Estimated by a model fitted to DFT

With ML-estimated r2SCAN+rVV10, we obtain for hexagonal LiPd(0001) grown on hexagonal yttrium diboride (11-20) a work of separation of 3.1 J/m2. Calculations on rhombohedral antimony(0001) grown on hexagonal SrAg5(0001) with ML-estimated r2SCAN+rVV10 yield a work of separation of 1.03 J/m2. Calculations on I4/mmm TiAl3(112) on P63/m Nb3Se4(10-10) with ML-estimated r2SCAN+rVV10 yield a work of separation of 1.62 J/m2. Calculations on CuPd(110) on KBr(001) (rock salt structure) with ML-estimated r2SCAN+rVV10 (remark: this method failed a lab check: a work of adhesion's change between two substrates) yield a work of separation of 0.58 J/m2.